Every entry in this file is a machine-learned estimate of what the listed functional would return, not a calculated or measured result. Some random noise has been added.

Entry for a single Nb atom replacing Si with the S-on-Si substitution as its nearest neighbour in SiGe, ordered as zinc blende (the real alloy is random): surrogate HSE06 defect-pair binding energy (all species neutral, positive for attraction) = about 0.6 eV.
The short answer is that the surrogate HSE06 pair binding energy (neutral charge states, negative if unbound) for the Sc_i defect directly beside Nb on a host lattice site in silicon is 1.9 eV.
Property: incremental binding energy (separate cluster and interstitial minus the combined complex, all neutral); system: a single Mn interstitial trapped by a cluster of four As substituted next to a vacancy in Si (Fd-3m); surrogate HSE06 value: about 1.5 eV.
The value we adopt for the surrogate HSE06 pair binding strength (energy by which the neutral pair lies below its separate neutral constituents) of the nearest-neighbour configuration of the Mg_Si substitutional defect and C on the Si sublattice in SiGe is about 0.2 eV.
According to surrogate HSE06, the trapping energy (energy released when the neutral cluster binds one more neutral interstitial) for a vacancy whose nearest neighbours include two Zn in Si (Fd-3m) after capturing an interstitial C atom equals 4.3 eV.
For the total vacancy-dopant binding energy for a vacancy with two As and two Si on neighbouring lattice sites in germanium (remark: all defects neutral), the surrogate HSE06 value is about 2.85 eV.
If you need the pair dissociation energy (energy needed to split the neutral pair into isolated neutral defects) for the Pd_Si substitutional defect as a nearest neighbour of Nb at an interstitial site in SiGe, surrogate HSE06 gives 2.1 eV.
If you need the sequential binding energy (energy with which the preformed neutral cluster holds one further neutral interstitial) for the Zn_i defect bound to a cluster of one Sn substituted next to a vacancy in Ge (Fd-3m), surrogate HSE06 gives 3.6 eV.
For reference, the surrogate HSE06 defect-pair binding energy for the first-neighbour pair formed by a single Be atom replacing Si and Ni at an interstitial site in silicon (remark: all defects neutral) is 1.9 eV.
Within the surrogate HSE06 approximation, the pair binding energy (neutral charge states, negative if unbound) for a defect pair in SiGe, ordered as zinc blende (the real alloy is random) with the Zr interstitial next to C at a site normally held by Ge takes the value 0.18 eV.
We report the surrogate HSE06 interstitial trapping energy (energy before capture minus energy after, neutral charge states throughout) for the Cu_i defect added to a vacancy decorated with two Al on adjacent substitutional sites in germanium as 2.8 eV.
Estimated stepwise interstitial binding energy for the Hf interstitial trapped by the vacancy-centred Sn3V cluster in Si (remark: all defects neutral) (surrogate HSE06): 2.1 eV.
In this work, the defect binding energy (pair and separate parts all uncharged, positive means bound) for SiGe, ordered as zinc blende (the real alloy is random) with Mn occupying one Si site sitting right next to a single H atom replacing Si at the surrogate HSE06 level is 0.5 eV.
The surrogate HSE06 binding energy (drop in energy from two distant neutral defects to one neutral pair) for Al at a site normally held by Si paired with Cu occupying one Si site at nearest-neighbour distance in Si (Fd-3m) is about 0.7 eV.
Evaluating the pair dissociation energy (energy needed to split the neutral pair into isolated neutral defects) for a complex of an interstitial Sc atom and a single Al atom replacing Ge at nearest-neighbour separation in SiGe, ordered as zinc blende (the real alloy is random) with surrogate HSE06 gives 1.4 eV.
What does surrogate HSE06 give for the neutral-interstitial binding energy of the Si3V cluster in Ge with the H interstitial attached? 2.3 eV.
